Output of a DFT surrogate for known or invented materials

[ML-r2SCAN+U] Lu2CrTcO8 in No. 65: formation energy = -2.70 eV per atom
[ML-r2SCAN] BeSiN2(210) in No. 33: γ_surf = 2.69 J/m^2
[ML-HSE06] Y3IrO6(10-11) in No. 148, from the bulk band edges: valence band maximum below the vacuum level = 5.10 eV
[ML-r2SCAN] Cu2In2TeS3 in No. 5: shear elastic modulus = 25.4 GPa
[ML-r2SCAN+rVV10] Ba3La7Ru5 in No. 12: formation energy = -0.12 eV per atom
[ML-r2SCAN+rVV10 with HSE06 band edges] film of Fm-3m Ir(111) on R-3m LiRhO2(10-14) (remark: this method failed a lab check): n-type barrier height = 1.94 eV
[ML-r2SCAN+rVV10 with HSE06 band edges] single-layer Sb2Te3 on a Zn(10-10) electrode (remark: this method failed a lab check): n-type barrier height = -0.15 eV
[ML-r2SCAN] Ti9Ni7Ge8 in No. 6: B0 = 159 GPa
[ML-r2SCAN] TaTiAs2P2W2(301) in No. 74: E_vac − EF = 4.50 eV
[ML-r2SCAN+rVV10] single-layer SnSe2 on an IrO2(110) electrode: unrelaxed work of separation W_sep = 0.70 J/m^2
[ML-HSE06+SOC] Ge/Zn0.1875Mg0.8125S0.5625Se0.4375 heterojunction, coherently strained to (110)-oriented In0.1875Al0.8125P (remark: this method failed a lab check): CBO (Zn0.1875Mg0.8125S0.5625Se0.4375 − Ge) = 0.32 eV
[ML-r2SCAN+U] KZnFeF6 in No. 163 (remark: without LO-TO splitting): highest Γ-point phonon frequency = 533 cm^-1
[ML-r2SCAN] Ti3GeC2 MAX phase: shear elastic modulus = 139 GPa
[ML-r2SCAN+rVV10 with HSE06 band edges] P2/c InNbO4(110)/P4/mmm Ca3BN3(100): VBO (InNbO4 − Ca3BN3) = -3.74 eV
[ML-r2SCAN+D3] amorphous silicon-antimony-tellurium (8 at.% Si, 13 at.% Sb and 79 at.% Te) (remark: a learned potential made the glass): estimated Eg excluding tail states = 0.94 eV
[ML-r2SCAN+rVV10] single-layer Bi2Te3 on a Nb(110) electrode: unrelaxed work of separation W_sep = 3.55 J/m^2
[ML-r2SCAN] Au10SnAs3 in P-3m1: formation energy = 0.07 eV per atom
[ML-r2SCAN+rVV10] Ba30Sn14Bi35As in No. 25: estimated bandgap energy = 0.00 eV
[ML-HSE06] RbCd2(HPO4)(PO4) in No. 2, (011) surface, from the bulk band edges: valence band maximum below the vacuum level = 7.32 eV
[ML-r2SCAN+rVV10] amorphous In64Zn23Sn13 oxide (remark: a learned potential made the glass): density (d) = 6.65 g/cm³
[ML-r2SCAN] Lu3ZnO6 in Cmc21, (010) surface: γ_surf = 1.15 J/m^2
[ML-r2SCAN+rVV10] amorphous Ge31In12S57 (remark: a learned potential made the glass): formation energy per atom = -0.32 eV per atom
[ML-r2SCAN] amorphous Zn39Sn31P21Ga9 oxide (remark: a learned potential made the glass): εs = 11.3
[ML-r2SCAN] CeCdAsO in No. 129: formation energy = -1.99 eV per atom
[ML-r2SCAN+rVV10 with HSE06 band edges] film of Pm-3m NbRh3(100) on I4/mmm Ca4As2O(001) (remark: this method failed a lab check): n-type barrier height = 0.20 eV
[ML-r2SCAN+rVV10 with HSE06 band edges] Bi2MgSe4 in No. 166, Zn(Mg) center, under the most favorable growth conditions for the defect (remark: further charges may be stable): formation energy with the Fermi level at midgap = 0.44 eV
[ML-HSE06+SOC] InxGa1−xAs (x = 0.125)/HgxMg1−xS (x = 0.6875) heterojunction, coherently strained to (001)-oriented GaAs (remark: this method failed a lab check): VBO (In0.125Ga0.875As − Hg0.6875Mg0.3125S) = 0.97 eV
[ML-HSE06] AuGe4P3 in No. 82: estimated bandgap energy = 0.14 eV
[ML-r2SCAN] Sc5Si3 on H-terminated diamond(111): interface energy E_int = 0.53 J/m^2
[ML-r2SCAN] amorphous Al–Sn–Zn–O (16.3 at.% Al, 14.3 at.% Sn, 8.1 at.% Zn and 61.2 at.% O) (remark: a learned potential made the glass): εs = 12.1
[ML-r2SCAN+rVV10 with HSE06 band edges] single-layer WSe2 on a Hf(0001) electrode (remark: this method failed a lab check): n-type barrier height = 0.71 eV
[ML-HSEsol] Be5Co4Bi6O20 in Pm: low-frequency dielectric constant = 22.9